Estimates, from a fitted model

# ML-estimated θ_D [K]; ML-estimated bulk modulus [gigapascals]; ML-estimated highest zone-centre phonon frequency [THz]; ML-estimated enthalpy of formation [eV/atom]; ML-estimated volume per atom [Å³]
orthorhombic BaNi5As3 (space group Cmcm), 310, 109, 8.32, -0.55, 15.65
DyAl2.88In0.12, 390, 79, 9.58, -0.45, 19.53
YBPd2, 280, 137, 16.6, -0.74, 15.50
GeSb, 220, 40.8, 6.40, -0.02, 26.3
TbO12, 240, 17.9, 44.3, -0.45, 14.98